Calculated results with some random noise added

{"formula": "baddeleyite-type HfO₂", "case": "Y_Hf–Hᵢ", "xc": "approximate HSE06", "binding energy of the complex for Fermi level at the conduction band minimum (isolated defects minus complex) [eV]": 0.29}